ML estimates for materials that may not exist:

| Formula | Symmetry | Functional | Free-carrier plasma frequency [eV] |
|---|---|---|---|
| LaIn6Pd3Pt36Rh2 | No. 123 | ML-r2SCAN | 3.5 |
| LaFe2Ga3 | Cmcm | ML-r2SCAN | 1.9 |
| Sc4Ni7Ge8Ir | No. 1 | ML-r2SCAN | 3.0 |
| Y6Sn2AsSe3 | C2/m | ML-r2SCAN | 3.0 |
| V2W4Mo3 | P-3m1 | ML-r2SCAN | 6.4 |
| Na7Ti2Zn3Ge3Te13Se2 | No. 8 | ML-r2SCAN+rVV10 | 0.7 |
| Sc2SnTe | No. 141 | ML-r2SCAN+rVV10 | 2.2 |
| La2NBr | R-3m | ML-r2SCAN+rVV10 | 3.1 |
| SrAu4Al8Si | No. 139 | ML-r2SCAN | 4.4 |
| Mg8Al2Sn | C2/m | ML-r2SCAN | 5.8 |
| Nb2Co4In3 | No. 12 | ML-r2SCAN | 2.0 |
| FeCo4Pt5 | Pmmm | ML-r2SCAN | 6.0 |
| Ag5Zn4Ga | No. 123 | ML-r2SCAN | 8.2 |
| HoCoAl | Pnma | ML-r2SCAN | 2.2 |
| SrMnRhSi2 | No. 160 | ML-r2SCAN | 3.2 |
| Ba8Cu3In2 | Cmmm | ML-r2SCAN | 1.8 |
| Sr2Pt3Zn5 | No. 72 | ML-r2SCAN | 3.6 |
| IrCu3Zn4 | Pmma | ML-r2SCAN | 5.6 |
| Sr6La6Ru2N6O9 | Pmn21 | ML-r2SCAN | 0.7 |
| MgCo2Ru | No. 99 | ML-r2SCAN | 4.2 |
| La4PdPt18Rh | Immm | ML-r2SCAN | 3.1 |
| La4Ra7Sb6 | No. 229 | ML-r2SCAN | 1.7 |
| CuNiSn2 | No. 123 | ML-r2SCAN | 7.1 |
| Zr32ZnBi8Au7C14N2 | No. 35 | ML-r2SCAN | 2.3 |
| Sn3HgSb3Pd15Au2 | P4/mmm | ML-r2SCAN | 4.2 |
| Sc6VTe2 | No. 189 | ML-r2SCAN | 1.5 |
| LaSc2 | No. 12 | ML-r2SCAN | 2.2 |
| ordered ZrSn0.5Ge0.5 | No. 11 | ML-r2SCAN | 2.5 |
| Mg6PdAu | R-3m | ML-r2SCAN | 6.9 |
| Y11Mn2Zn2Si3C2 | No. 123 | ML-r2SCAN | 1.8 |
| Au2ZrTi2S6 | No. 162 | ML-r2SCAN | 1.8 |
| La6RhAl5 | No. 71 | ML-r2SCAN | 2.6 |